Values estimated by a neural network for known or invented materials (not simulated directly).

formula	space group	system	method	remark	result
La3Mg	Pm-3m	(111) surface	ML-DFT (r2SCAN)	-	adsorption energy of NH2 by r2SCAN -1.6 eV
interface of CaSnO₃ with Ca₀.₅Ba₀.₅TiO₃, pseudomorphic on NdScO₃(001)	-	-	an ML model of a dielectric-dependent hybrid + SOC	this method failed a lab check	hole barrier from the first layer into the second -1.0 eV